Within ML-RPBE, a (010)-oriented surface of ThNiHg (#63) is found to have an adsorption energy of CO by RPBE of -0.81 eV.
Within ML-RPBE, the (211) surface of BaCaTi2O6 (Fm-3m) is found to have an adsorption energy of CH3 by RPBE of 1.26 eV.
A (101)-oriented surface of CoNiGe4 (#123) was studied in an ML model of the study of adsorption in HSE06 (starting from r2SCAN's structures), where its adsorption energy of NH3 by HSE06 equals -0.74 eV.
A (100)-oriented surface of CoNiIr6 (#31) was studied in ML-RPBE, where its adsorption energy of H by RPBE equals -0.44 eV.
A (10-1)-oriented surface of ZnTi2Sn2O7 (#15) was studied in an ML model of the study of adsorption in HSE06+D4 (starting from r2SCAN+rVV10's structures), where its adsorption energy of H by HSE06+D4 equals 0.61 eV.
A (010)-oriented surface of Mg3Al5In2Ga10 (#25) was studied in ML-r²SCAN, where its adsorption energy of CO by r2SCAN equals -0.51 eV.
Within ML-r²SCAN, a (122)-oriented surface of Li2CuW2O8 (#2) is found to have an adsorption energy of S by r2SCAN of 0.93 eV.
Within an ML model of the study of adsorption in HSE06+D4 (starting from r2SCAN's structures), a (120)-oriented surface of Mg2Sc9N10 (#38) is found to have an adsorption energy of CO by HSE06+D4 of -1.54 eV.
Within ML-r²SCAN, a (001)-oriented surface of Hf5In3B2 (#127) is found to have an adsorption energy of CO by r2SCAN of -2.92 eV.
Within ML-RPBE, a (111)-oriented surface of WCu3 (#225) is found to have an adsorption energy of OOH by RPBE of 3.03 eV.
The (100) surface of Hf3NbB4Mo4 (Pba2) was studied in ML-BEEF-vdW, on RPBE's structures, where its adsorption energy of CO by BEEF-vdW equals -2.51 eV.
Within ML-RPBE, a (11-2)-oriented surface of CaZnAl (#12) is found to have an adsorption energy of N by RPBE of -0.87 eV.
Within an ML model of the study of adsorption in HSE06 (starting from r2SCAN's structures), a (001)-oriented surface of PuCo2Ge2 (#139) is found to have an adsorption energy of H by HSE06 of -0.26 eV.
Within ML-RPBE, a (010)-oriented surface of SrScAlTiO6 (#7) is found to have an adsorption energy of H by RPBE of 0.27 eV.
The (001) surface of Ti7Ge (P222) was studied in ML-RPBE, where its adsorption energy of H by RPBE equals -0.99 eV.
A (101)-oriented surface of Be15CrO16 (#115) was studied in ML-r²SCAN, where its adsorption energy of H by r2SCAN equals -0.31 eV.